Within ML-r2SCAN, Rh2Ge in contact with diamond(110) is found to have an energy per unit interface area of 4.25 J/m2.

cubic LaSn3(110) on a monoclinic La2Si2O7(011) substrate, coincidence cell 3 was studied in ML-r²SCAN+rVV10 with HSE06 band edges (remark: this method failed a lab check), where its Schottky barrier Φn equals 2.55 eV.